Q: What does ML-r²SCAN+rVV10 with HSE06 band edges give for the Al4C3(0001)/MnO(100) interface?
A: The valence offset (film less substrate) is 0.77 eV.

Task: estimate the ML-r2SCAN result for TaMo2Se4S2 (R3m).
Answer: resistivity at 300 K 98 μΩ cm

Q: What does ML-r²SCAN+rVV10 with HSE06 band edges give for the LaPt2(100)/MgSe2(100) contact (remark: this method failed a lab check)?
A: The electron barrier is 1.07 eV.

Task: estimate the ML-r2SCAN result for a crystalline AgTi/a-HfSiO4 gate stack (remark: a learned potential made the glass).
Answer: unrelaxed work of separation 1.89 J/m²

Task: estimate the ML-r2SCAN result for a (201)-oriented surface of monoclinic Pt2AuS4 (P2/m, #10).
Answer: ionization potential 5.74 eV

Task: estimate the ML-r2SCAN result for triclinic TlPoO2(OH) (P-1, #2).
Answer: electron effective mass 0.79 m_e

Q: What does ML-r2SCAN give for a (103)-oriented surface of tetragonal HfGeOs4Al2 (P4/mmm, #123)?
A: The surface energy is 2.60 J/m2.

Task: estimate the ML-r2SCAN result for P in Ir at 450 K.
Answer: free energy of segregation to grain boundaries -1.80 eV

Task: estimate the ML-HSE06 result for ZnGeAsP (Cc).
Answer: electronic permittivity 10.8

Task: estimate the ML-PBEsol result for rhombohedral Nb2WC (R-3, #148).
Answer: resistivity at 300 K 38.2 μΩ cm

Q: What does ML-r2SCAN give for a neutral vacancy on the O sublattice in monoclinic PbTc(PO4)2 (C2/c, #15) (O-rich conditions)?
A: The formation energy is 4.22 eV.

Q: What does ML-HSE06 + SOC give for a GaP0.875As0.125/Ga0.6875In0.3125P heterostructure (substrate: GaAs0.625P0.375(110)) (remark: this method failed a lab check)?
A: The electron barrier from the first layer into the second is 0.03 eV.

Q: What does ML-r2SCAN give for SiGe(001) with a Cr3Ge overlayer?
A: The interface energy is 1.66 J/m².

Task: estimate the ML-r²SCAN+U result for tetragonal K2CdF4 (I4/mmm, #139) (remark: without LO-TO splitting).
Answer: highest zone-center phonon 425 cm-1

Task: estimate the ML-r²SCAN+rVV10 with HSE06 band edges result for interstitial Lu in rhombohedral Lu2Se3 (R-3c, #167) (under the most favorable growth conditions for the defect) (remark: further charges may be stable).
Answer: formation energy with Fermi level in mid gap -0.05 eV

Task: estimate the ML-r2SCAN result for a neutral vacancy on the Al sublattice in triclinic RuAlSi2P5 (P1, #1) (Al-rich conditions).
Answer: formation energy 4.41 eV

Task: estimate the ML-HSE06 result for In3BiTe3As2 (P21/c).
Answer: predicted band gap 0.91 eV

Task: estimate the ML-r²SCAN+rVV10 with HSE06 band edges result for the MoO3(100)/Y2MoO6(110) interface.
Answer: valence offset (film less substrate) -1.75 eV

Q: What does ML-r2SCAN give for a (11-20)-oriented surface of trigonal ZrTiCo5Ni4IrPt10 (P3m1, #156)?
A: The work function is 4.79 eV.

Q: What does ML-r2SCAN give for hexagonal Mn2MoP4Ru3W (P-6m2, #187)?
A: The formation energy is -0.54 eV/atom.

Task: estimate the ML-r²SCAN+rVV10 result for the Os(0001)/ML HfSe2 junction.
Answer: unrelaxed work of separation 1.22 J/m²

Q: What does ML-r²SCAN+rVV10 with HSE06 band edges give for the TaAs(001)/BaO(100) contact, coincidence cell 2 (remark: this method failed a lab check)?
A: The electron barrier is 0.06 eV.

Task: estimate the ML-r2SCAN result for triclinic NaMgAsO4·2H2O (P-1, #2).
Answer: electron effective mass 0.49 m_e

Q: What does ML-HSE06 give for orthorhombic K2MgPb (Cmcm, #63)?
A: The electronic permittivity is 11.9.